{"formula": "rhombohedral Zr₃Ru₄Bi", "sg": "R3̄m", "case": "(0001) face", "xc": "ML-DFT (r2SCAN)", "surface energy [J/m²]": 1.3}
{"formula": "Zn5Te4Se", "sg": "P3m1", "case": "(11-21) surface", "xc": "ML-DFT (r2SCAN)", "surface energy [J/m²]": 0.3}
{"formula": "orthorhombic Nb₃GaAl₈", "sg": "Immm", "case": "(112) face", "xc": "ML-DFT (r2SCAN)", "surface energy [J/m²]": 1.7}
{"formula": "trigonal BiPt₂O₆", "sg": "P3̄1m", "case": "(21̄1̄1) face", "xc": "ML-DFT (r2SCAN)", "surface energy [J/m²]": 0.9}
{"formula": "orthorhombic CsDyP₂Se₅", "sg": "Pnma", "case": "(010) face", "xc": "ML-r2SCAN+rVV10", "surface energy [J/m²]": 0.3}
{"formula": "orthorhombic TaPt₃", "sg": "Pmmn", "case": "(021) face", "xc": "ML-DFT (PBEsol)", "surface energy [J/m²]": 2.3}
{"formula": "NbBe2", "sg": "P6/mmm", "case": "(10-11) surface", "xc": "ML-DFT (r2SCAN)", "surface energy [J/m²]": 2.7}
{"formula": "orthorhombic Sc₃Ir₂Ga₉", "sg": "Immm", "case": "(105) face", "xc": "ML-DFT (r2SCAN)", "surface energy [J/m²]": 1.3}
{"formula": "Zr2Sc2Al3Pd2Ru2Au6", "sg": "P3", "case": "(10-12) surface", "xc": "ML-DFT (r2SCAN)", "surface energy [J/m²]": 1.5}
{"formula": "tetragonal Ta₄Nb₅Mo", "sg": "P4/mmm", "case": "(103) face", "xc": "ML-DFT (PBEsol)", "surface energy [J/m²]": 2.7}
{"formula": "Tl4SiS4", "sg": "Cc", "case": "(11-1) surface", "xc": "ML-DFT (r2SCAN)", "surface energy [J/m²]": 0.1}
{"formula": "B3Cu3O8", "sg": "P21", "case": "(20-1) surface", "xc": "ML-DFT (r2SCAN)", "surface energy [J/m²]": 0.7}
{"formula": "monoclinic KNaLiBr₃", "sg": "P2₁/m", "case": "(001) face", "xc": "ML-r2SCAN+rVV10", "surface energy [J/m²]": 0.2}
{"formula": "Pd2RuAg3", "sg": "P63/mmc", "case": "(11-20) surface", "xc": "ML-DFT (PBEsol)", "surface energy [J/m²]": 1.4}
{"formula": "orthorhombic LiMoO₂(AsO₄)", "sg": "P2₁2₁2₁", "case": "(001) face", "xc": "ML-DFT (r2SCAN)", "surface energy [J/m²]": 0.4}
{"formula": "triclinic La₇Sc₈BiO₂₄", "sg": "P1̄", "case": "(100) face", "xc": "ML-DFT (r2SCAN)", "surface energy [J/m²]": 1.2}